Estimates from a network trained on simulations for possibly hypothetical materials.

In0.1875Al0.75Ga0.0625N–AlxGa1−xN (x = 0.9375) heterointerface, pseudomorphic on ZnO(0001) by ML-HSE06 with spin–orbit coupling (remark: this method failed a lab check) -> ΔE_c (second layer relative to the first layer) 0.87 eV
NbNi4As2 (P4_2/mnm, No. 136), (100) face by ML-r²SCAN -> work function φ 4.51 eV